Pt₅GaGe in P4/mmm by ML-r²SCAN -> shear modulus 75 GPa
NaErTi₂O₆ in P1 by ML-r²SCAN -> electronic contribution to the dielectric constant from r2SCAN 4.82
potassium strontium vanadate (KSrVO₄) in P2₁2₁2₁ by ML-r²SCAN (remark: without LO-TO splitting) -> highest phonon wavenumber at q = 0 (without LO–TO splitting) 896 cm⁻¹
Y2WPt3 in R-3m, (0001) surface by ML-r²SCAN -> work function 2.94 eV
Ba2SnPb6I3F15 in P63 by ML-r²SCAN (remark: without LO-TO splitting) -> highest phonon wavenumber at q = 0 (without LO–TO splitting) 422 cm⁻¹
LaMn3Ga4O12 in Im-3 by ML-GW (G0W0 from r2SCAN) -> predicted E_gap 4.25 eV
germanium diphosphide (GeP₂) in Pbam, point defect O_P, growth conditions most conducive to defect formation by ML-r2SCAN+rVV10 with HSE06 band edges (remark: further charges may be stable) -> formation energy with the Fermi level at midgap 2.01 eV
LiHoO₂ in P2₁/c by ML-r²SCAN -> shear modulus 52 GPa
MgZn₃SiO₆ in P1 by ML-r²SCAN -> electron effective mass m* 0.37 mₑ
ZnO(0001) covered by La by ML-r²SCAN -> energy per unit interface area -7.06 J/m²
Cs₂HfO₄ in Cmcm by ML-r2SCAN+U -> hole effective mass mp* 5.7 mₑ
CaCuScTe3 in Pnma by ML-r²SCAN -> electron effective mass m* 0.69 mₑ
amorphous SiO2/HfO2 with an oxide layer of 75% V and 25% Sr by ML-r²SCAN (remark: a learned potential made the glass; this method failed a lab check; the HfO2 is largely crystalline) -> threshold-voltage change (ΔVTH) -0.470 V
HfTi3N4 in I4/mmm, (001) surface by ML-r²SCAN -> surface energy per unit area 1.50 J/m²
Mn₅Pd₃ in P6₃/mcm, (10-12) face by ML-r²SCAN -> work function 4.15 eV
amorphous Si56Ta29Y15 oxynitride with 36% N by an ML model of a learned potential -> mass density 4.84 g cm⁻³
amorphous Hf63Fe23Na14 oxide by ML-r2SCAN+rVV10 (remark: a learned potential made the glass) -> elastic modulus 119 GPa
Na9TeSI4Cl7 in P-42m by ML-HSE -> predicted E_gap 2.41 eV
GaP₀.₃₇₅As₀.₆₂₅/In₀.₉₃₇₅Ga₀.₀₆₂₅As₀.₆₂₅P₀.₃₇₅ heterojunction grown on GaAs(001) by ML-HSE06 with spin–orbit coupling (remark: this method failed a lab check) -> valence band offset (GaAs₀.₆₂₅P₀.₃₇₅ relative to In₀.₉₃₇₅Ga₀.₀₆₂₅As₀.₆₂₅P₀.₃₇₅) -0.23 eV
Rh₅Te₈ in P-3m1 by ML-r²SCAN -> heat of formation -0.41 eV atom⁻¹
Cu₂RhP in P4/mmm by ML-r²SCAN -> predicted E_gap 0.00 eV
Ba₃MoS₂O₉ in R-3 by ML-r²SCAN -> average lattice thermal conductivity κL at 300 K without isotope scattering (Boltzmann transport equation, r2SCAN) 1.36 W/mK
Tl₃IrF₆ in Immm by ML-r²SCAN -> hole effective mass mp* 9.8 mₑ
Pb3Cd on amorphous Al2O3 by ML-r²SCAN (remark: a learned potential made the glass) -> W_sep (unrelaxed) 0.29 J/m²
GeBAsO₆ in Cc, (101) face, from the bulk band edges by ML-r²SCAN -> ionization energy 8.80 eV
Hg0.25Zn0.25Mg0.5Se/GaP0.125Sb0.875 on In0.9375Al0.0625As(110) by ML-HSE06 with spin–orbit coupling (remark: this method failed a lab check) -> valence band offset (Hg₀.₂₅Zn₀.₂₅Mg₀.₅Se relative to GaP₀.₁₂₅Sb₀.₈₇₅) -1.58 eV
P63/mmc V2GaC(0001) on P42/nmc HfO2(001) by ML-r2SCAN+rVV10 (remark: this method failed a lab check) -> ideal work of separation 2.69 J/m²
CaLa₂BeCd₂Po₄Se₃ in I-4 by ML-r2SCAN+rVV10 -> shear modulus 19.5 GPa
Tl₂GaInTe₄ in I-42m by ML-r²SCAN -> electronic contribution to the dielectric constant from r2SCAN 11.1
Sc5NbC4 in C2/m by ML-LDA -> B0 133 GPa
Mg₀.₅₈Al₀.₃₉Si₀.₀₃O₁.₂₂ glass by ML-HSE (remark: a learned potential made the glass) -> predicted band gap including tail states 4.66 eV
Y4Bi8Ta3PO28 in P2/m by ML-r²SCAN -> heat of formation -2.41 eV atom⁻¹